# Properties predicted by machine learning for known or invented materials (not first-principles results)

[ML-r²SCAN+rVV10] amorphous (HfO2)0.58(WO3)0.207(SrO)0.176(Sc2O3)0.036 (remark: a learned potential made the glass): formation energy per atom = -3.31 eV per atom
[ML-r²SCAN+rVV10] amorphous (In2O3)0.61(La2O3)0.39 (remark: a learned potential made the glass): formation energy per atom = -2.54 eV per atom
[ML-r²SCAN+rVV10] amorphous (La2O3)0.351(HfO2)0.507(Ta2O5)0.142 (remark: a learned potential made the glass): formation energy per atom = -3.64 eV per atom
[ML-r²SCAN+rVV10] amorphous (ZrO2)0.706(Al2O3)0.07(TiO2)0.118(HfO2)0.107 (remark: a learned potential made the glass): formation energy per atom = -3.59 eV per atom
[ML-r²SCAN+rVV10] amorphous Sn11Ge8Sb26Te55 (at.%) (remark: a learned potential made the glass): formation energy per atom = -0.02 eV per atom
[ML-r²SCAN+rVV10] amorphous Zn17Ge10Te73 (at.%) (remark: a learned potential made the glass): formation energy per atom = -0.05 eV per atom
[ML-r²SCAN+rVV10] amorphous (ZnO)0.779(SnO2)0.113(HfO2)0.082(La2O3)0.026 (remark: a learned potential made the glass): formation energy per atom = -1.94 eV per atom
[ML-r²SCAN+rVV10] amorphous Si26Se9S65 (at.%) (remark: a learned potential made the glass): formation energy per atom = -0.47 eV per atom